Q: What does ML-r²SCAN give for Vac_Te⁰ in Co2Ni3Te (P63/m) (in the tellurium-rich limit)?
A: The defect formation energy is 1.6 eV.

Task: estimate the ML-r2SCAN with HSE06 band edges result for Vac_S in Ag5GeIr3S10Zn (C2) (remark: further charges may be stable).
Answer: ε(-1/0) − Ev 1.3 eV

Task: estimate the ML-r2SCAN+rVV10 with HSE06 band edges result for SiGe (110) [F-43m]/CdSnAs2 (101) [I-42d].
Answer: valence band step from CdSnAs2 to SiGe 0.1 eV

Task: estimate the ML-r2SCAN with HSE06's shift result for glassy Ta22.8Mg5.8Al3.5O67.9 (remark: a learned potential made the glass; this method failed a lab check).
Answer: estimated optical band gap (Tauc) 4.8 eV

Q: What does ML-r2SCAN+rVV10 with HSE06 band edges give for R-3m Bi2Te2Se(0001) on P-4m2 Ga2AsP(100) [zincblende (110)]?
A: The valence band step from Ga2AsP to Bi2Te2Se is -0.4 eV.

Task: estimate the ML-r²SCAN result for TlTi4O6 (P21/m).
Answer: formation energy from the elements -2.8 eV/atom

Task: estimate the ML-r2SCAN+rVV10 result for Co (0001) [P63/mmc]/MoB2 (01-12) [R-3m] (remark: this method failed a lab check).
Answer: ideal work of separation 4.1 J/m²

Task: estimate the ML-r2SCAN+rVV10 result for AgBaScTe3 (Cmcm).
Answer: effective mass (holes) 0.4 m_0

Q: What does ML-r²SCAN give for the (013) surface of Lu3BO6 (P21)?
A: The E_surf is 1.2 J/m².

Task: estimate the ML-r2SCAN+rVV10 result for CsHf2Ag3Te2S4 (C2/m).
Answer: formation energy from the elements -1.1 eV/atom

Q: What does ML-HSE06 give for SiSn3Ti5 (P63/mcm)?
A: The estimated VBM–CBM gap is 0.0 eV.

Task: estimate the ML-r²SCAN result for a Cs2GeO4V2(1 0 -1) slab (P-1) (from the bulk band edges).
Answer: IP 2.1 eV

Q: What does ML-r²SCAN give for Pt2Sn2Sr (Fddd)?
A: The Drude plasma frequency is 3.6 eV.

Task: estimate the ML-HSE06+SOC result for the interface of Al0.5In0.5Sb with Ga0.3125In0.6875Sb on GaSb(001) (remark: this method failed a lab check).
Answer: conduction band step from In0.5Al0.5Sb to In0.6875Ga0.3125Sb -0.6 eV

Q: What does ML-HSE06 give for amorphous Ga oxynitride with 17% N (remark: a learned potential made the glass)?
A: The estimated Eg (with band tails) is 3.4 eV.

Q: What does ML-r²SCAN give for Na2SiOS2 (Cmc21)?
A: The static dielectric constant κ is 6.2.

Q: What does ML-RPBE give for the (112) surface of MgGaBO4 (Imma)?
A: The RPBE adsorption energy of H is 0.0 eV.

Q: What does ML-r2SCAN+rVV10 give for ScAl3 (110) [Pm-3m]/BaGeF6 (11-20) [R-3m] (remark: this method failed a lab check)?
A: The ideal work of separation is 0.7 J/m².

Q: What does ML-r2SCAN+rVV10 give for LaAsTe (100) [Pnma]/Ca4Al6O13 (100) [I-43m] (remark: this method failed a lab check)?
A: The ideal work of separation is 1.2 J/m².

Task: estimate the ML-r2SCAN+rVV10 result for an As4BeSi2Zn(1 1 0) slab (I-4).
Answer: E_surf 1.0 J/m²

Task: estimate the ML-r2SCAN+U result for U3O6S2 (Amm2).
Answer: CBM effective mass 13 m_0

Q: What does ML-r2SCAN with HSE06 band edges give for Cl on O's site in Mg2Ti3O8 (P63mc) (in the growth that favours it most) (remark: further charges may be stable)?
A: The E_form (EF at midgap) is -0.6 eV.

Task: estimate the ML-r2SCAN+rVV10 result for glassy GaSiH (atomic ratio Ga:Si:H = 51:16:33, ρ = 1.875 g/cm³) (remark: a learned potential made the glass).
Answer: energy of formation 0.1 eV/atom

Q: What does ML-r²SCAN give for Ru2TaTi3Zn4 (Fm-3m)?
A: The Drude plasma frequency is 2.3 eV.

Task: estimate the ML-r²SCAN result for a pair of Nb_Ba and Ba_Nb antisite defects in BaCuNbS4 (I-4) (charge: 0).
Answer: E_f (close antisite pair) 4.5 eV

Q: What does ML-r2SCAN+U give for a CoF6Pd(0001) slab (R-3) (from the bulk band edges)?
A: The IP is 9.5 eV.

Q: What does ML-r2SCAN with HSE06 band edges give for the FeZn13/O-terminated diamond (001) contact (remark: this method failed a lab check)?
A: The electron Schottky barrier is 3.4 eV.

Q: What does ML-r²SCAN give for a Ga3Pd4Y2(0 0 1) slab (Cmce)?
A: The E_surf is 1.4 J/m².

Task: estimate the ML-r²SCAN result for a Pd14V5Zn21(1 1 1) slab (P4/nbm).
Answer: vacuum work function 4.3 eV

Task: estimate the ML-r²SCAN result for Ti3Ir on InAlP2(110).
Answer: interface energy 0.0 J/m²

Task: estimate the ML model of a learned potential result for amorphous Si97Ti3 oxynitride with 16% N.
Answer: density ρ 2.4 g/cm^3

Q: What does ML-r²SCAN give for an O15PdZn15(0 1 0) slab (Pmn21)?
A: The IP is 5.4 eV.